A fitted model's guesses for known or invented materials (not calculations)

Formula	Space group	Functional	Result
CsSbTe<sub>2</sub>	P6<sub>3</sub>/mmc	ML-DFT-r2SCAN	ε<sub>inf</sub> 11.8
AgCd2InS4	I-4	ML-PBEsol+U, on the structure from r2SCAN+rVV10	ε<sub>inf</sub> 6.58
layered perovskite K<sub>2</sub>ZnF<sub>4</sub>	-	ML-DFT-HSE06	ε<sub>inf</sub> 2.01
Y<sub>3</sub>GaGe<sub>2</sub>TeS<sub>7</sub>	P1	ML-HSE06, on the structure from r2SCAN+rVV10	optical dielectric constant ε<sub>∞</sub> calculated with HSE06 7.86
Li<sub>3</sub>TaO<sub>4</sub>	Pmn2<sub>1</sub>	ML-DFT-HSE06	ε<sub>inf</sub> 2.82
CdGaF<sub>5</sub>	C2/c	ML-r2SCAN+U and HSE06	ε<sub>inf</sub> 2.19
Li<sub>6</sub>S(PS<sub>4</sub>)Br	F-43m	ML-DFT-HSE06	ε<sub>inf</sub> 3.54
Tl2MgO4	Fd-3m	ML-DFT-HSE06	ε<sub>inf</sub> 4.49
Ca<sub>4</sub>Cu<sub>2</sub>O<sub>7</sub>	P2<sub>1</sub>/c	ML-r2SCAN+U and HSE06	ε<sub>inf</sub> 5.36
Hg<sub>6</sub>TeO<sub>6</sub>	R-3	ML-DFT-HSE06	ε<sub>inf</sub> 5.69
C4H10O6Zn	C2/c	ML-r2SCAN and HSE06	ε<sub>inf</sub> 2.31
LaMgFeTiO6	Pc	ML-r2SCAN+U and HSE06	ε<sub>inf</sub> 4.89
Ca<sub>2</sub>PdCo<sub>3</sub>O<sub>8</sub>	Cm	ML-DFT-HSE06	ε<sub>inf</sub> 5.66
BiAlO<sub>3</sub>	C2	ML-PBEsol+U	ε<sub>inf</sub> 4.50
Rb<sub>3</sub>H<sub>6</sub>TeO<sub>6</sub>I<sub>3</sub>	R-3c	ML-DFT-HSE06	ε<sub>inf</sub> 2.83
KNaLiAs	P6<sub>3</sub>mc	ML-DFT-HSE06	ε<sub>inf</sub> 5.75
Ag<sub>3</sub>PTe<sub>4</sub>	Pmn2<sub>1</sub>	ML-DFT-r2SCAN	ε<sub>inf</sub> 11.9
Bi2Sb4Te4Se2S3	R3m	ML-DFT-HSE06	ε<sub>inf</sub> 19.8
ordered SnTe<sub>0.25</sub>S<sub>0.75</sub>	Pm	ML-r2SCAN and r2SCAN+rVV10	ε<sub>inf</sub> 14.9
Na<sub>11</sub>ZrSb<sub>5</sub>	Aem2	ML-DFT-r2SCAN	ε<sub>inf</sub> 7.59
Y<sub>2</sub>Cr<sub>3</sub>Se<sub>4</sub>S<sub>8</sub>	P1	ML-DFT-HSE06	ε<sub>inf</sub> 9.0
RbScO<sub>2</sub>	P2<sub>1</sub>3	ML-DFT-HSE06	ε<sub>inf</sub> 2.86
SrMoO<sub>4</sub>	C2/m	ML-DFT-r2SCAN	ε<sub>inf</sub> 2.82
Sr3Al2As4	C2/c	ML-DFT-HSE06	ε<sub>inf</sub> 7.87